At the ML-r2SCAN with HSE06 band edges level, a Zr(In) center in InCuS₂ (#115) (growth conditions most conducive to defect formation) (remark: further charges may be stable) shows a formation energy with Fermi level in mid gap of 0.96 eV.
At the ML-DFT (r2SCAN) level, MoNbCaC₄ (#160) shows a predicted band gap of 0.00 eV.
At the ML-DFT (r2SCAN) level, LiLaAg2Te2S (P-1) shows a predicted band gap of 1.47 eV.
At the ML-HSEsol level, Sr2Mg3O5 (Amm2) shows a formation energy of -2.76 eV/atom.
According to ML-hybrid DFT (HSE06), (RhO)₂(C₂O₄)(OH)₂·2H₂O (#2) has an electronic permittivity of 3.35.
According to ML-DFT (PBEsol), Mn3FeBi3RhS16 (I4mm) has a resistivity at 300 K of 137 μΩ cm.
At the ML-DFT (r2SCAN) level, a pair of Zr_Sn and Sn_Zr antisite defects in SnZr₃O₈ (#121) (charge: 0) shows an energy to exchange two nearby atoms of 0.24 eV.
At the ML-r2SCAN+rVV10 level, a two-layer ThS₂I₂ slab (remark: this method failed a lab check) shows a work of separation of 0.205 J/m².